Rough figures, taken from calculations and perturbed at random

At the approximate HSE06 level, S on C's site next to a vacancy of Si in 4H-SiC (remark: S_C–v_Si can rearrange into a lower defect) shows a position of the 0/-1 level above the VBM of 1.72 eV. At the approximate HSE06 level, the 1NN complex of C on the O sublattice with the Ti-on-Hf substitution in polar orthorhombic HfO2 shows a complex binding energy for total charge -3 of -0.41 eV. According to approximate HSE06, the Bi_Si-N_i pair in silicon has a complex binding energy for total charge +2 of 0.08 eV. According to approximate HSE06, the Mg_Sc-Si_Sc complex in bixbyite Sc2O3 has a +2/+1 ionization level above the VBM of 0.78 eV. According to approximate HSE06, Mg on B's site next to a vacancy of B in BN (space group F-43m) (remark: Mg_B–v_B can rearrange into a lower defect) has a ε(-2/-3) − E_V of 2.86 eV. At the approximate HSE06 level, S-site Cl with an adjacent S vacancy, q = +3 in zinc-blende ZnS (remark: The guest and the vacancy have formal charges of one sign, so they may repel, and be kept together only by the definition) shows a long-range migration barrier (in all three dimensions) of 1.14 eV. According to approximate HSE06, the Si-on-Ga substitution as a nearest neighbour of an empty Ga lattice site in zinc-blende GaAs (space group F-43m) (remark: v_Ga can rearrange into a lower defect) has an energy gain upon Si_Ga(+1) + v_Ga(-2) → Si_Ga–v_Ga(-1) of 0.8 eV. According to approximate HSE06, Re occupying one Mo site adjacent to P on the S sublattice in 2H-MoS2 (space group P63/mmc) (remark: the donor level of Re_Mo is probably too deep) has a complex binding energy with E_F at the conduction band's bottom of 0.03 eV.